Calculated results with some random noise added

Al migration by the vacancy mechanism in HfO2 [Pca21] (polar orthorhombic, on Hf's site, paired with a vacancy of Hf, charge -5) was studied in approximate DFT-r2SCAN (remark: The guest and the vacancy have formal charges of one sign, so they may repel, and be kept together only by the definition), where its migration barrier along [0 0 1] equals 2.39 eV.